Properties predicted by machine learning for known or invented materials (not simulated directly).

ML-r2SCAN gives a (001)-oriented surface of KZr₅Te₁₀ [P1̄] a meta-GGA (r2SCAN) adsorption energy for *H of 0.50 eV.

ML-r2SCAN gives a (100)-oriented surface of ZnFe₂O₄ [Fd3̄m] a meta-GGA (r2SCAN) adsorption energy for *Cl of -0.32 eV.

ML-RPBE gives a (112)-oriented surface of Zr₂Pt₉In [P4/mmm] a N adsorption energy (RPBE) of 0.37 eV.

ML-r2SCAN predicts that a (21̄1̄3)-oriented surface of Chevrel-phase HgMo₆Se₈ has a meta-GGA (r2SCAN) adsorption energy for *H of 0.14 eV.

an ML model of the study of adsorption in HSE06+D4 (starting from r2SCAN's structures) predicts that a (121)-oriented surface of K₂Pt₂In [Immm] has a fluorine adsorption energy E_ads at the HSE06-D4 level of -1.20 eV.

an ML model of the study of adsorption in HSE06 (starting from r2SCAN's structures) predicts that a (111̄)-oriented surface of LaGeNbSe₅ [P1] has a HSE06 adsorption energy of H of 0.03 eV.

an ML model of the study of adsorption in HSE06+D4 (starting from r2SCAN's structures) predicts that a (211)-oriented surface of HfO₂ [P4₂/mnm] has an E_ads of OH (HSE06+D4) of 1.04 eV.

an ML model of the study of adsorption in HSE06+D4 (starting from r2SCAN's structures) predicts that a (100)-oriented surface of Zr₇WC₈ [Fm3̄m] has a nitrogen adsorption energy E_ads at the HSE06-D4 level of -0.46 eV.

an ML model of the study of adsorption in HSE06 (starting from r2SCAN's structures) gives a (104)-oriented surface of Sc₃PdAl₄ [P4/mmm] a HSE06 adsorption energy of H of -1.02 eV.

ML-RPBE predicts that a (101̄1)-oriented surface of SrCu₉Au₄ [P3̄1m] has a C adsorption energy (RPBE) of 3.38 eV.

ML-RPBE gives the (100) surface of LuHfC2 [P-4m2] an O adsorption energy (RPBE) of -1.74 eV.

ML-RPBE predicts that a (1̄13)-oriented surface of KBiO₂ [C2/c] has a H adsorption energy (RPBE) of 0.35 eV.

an ML model of the study of adsorption in HSE06+D4 (starting from r2SCAN's structures) predicts that a (101̄2)-oriented surface of In₃Sb₂ [P3̄m1] has an E_ads of CO (HSE06+D4) of -0.26 eV.

an ML model of the study of adsorption in HSE06+D4 (starting from r2SCAN's structures) gives the (11-20) surface of CdGe3Te4 [R3m] an E_ads of H₂O (HSE06+D4) of -0.51 eV.

ML-r2SCAN gives the (102) surface of CaZn4Ge3 [P4/mmm] a r2SCAN-calculated adsorption energy E_ads for CH₃ of 0.54 eV.

ML-r2SCAN predicts that a (210)-oriented surface of BaBe₁₃ [P4/mbm] has a meta-GGA (r2SCAN) adsorption energy for *H of -0.95 eV.

an ML model of the study of adsorption in HSE06+D4 (starting from r2SCAN+rVV10's structures) predicts that a (101)-oriented surface of MoAu₂ [Immm] has an E_ads of CO (HSE06+D4) of -1.69 eV.

ML-BEEF-vdW, on RPBE's structures gives a (101̄)-oriented surface of Be₃Tl₄PoTe₃Se₃ [P1̄] a ΔE_ads of S* (DFT, BEEF-vdW) of 0.15 eV.

an ML model of the study of adsorption in HSE06+D4 (starting from r2SCAN's structures) gives a (112̄0)-oriented surface of ordered Ti₁.₅Zr₀.₅Al [P3̄m1] an E_ads of CO (HSE06+D4) of -3.39 eV.

ML-r2SCAN gives the (12-1) surface of Ba3SrGe2 [P21/m] a meta-GGA (r2SCAN) adsorption energy for *N of -0.63 eV.

ML-r2SCAN gives a (101̄0)-oriented surface of PtZn [P6₃/mmc] a meta-GGA (r2SCAN) adsorption energy for *S of -0.83 eV.

ML-RPBE gives a (111)-oriented surface of Os₃Si [Pm3̄m] a H adsorption energy (RPBE) of -0.39 eV.

an ML model of the study of adsorption in HSE06 (starting from r2SCAN's structures) predicts that a (100)-oriented surface of Hf₄VSn₃ [I4/mmm] has a HSE06 adsorption energy of N of -2.98 eV.

ML-r2SCAN predicts that a (0001)-oriented surface of Ti₉SnSi₂C₆ [P3̄m1] has a meta-GGA (r2SCAN) adsorption energy for *O of -3.11 eV.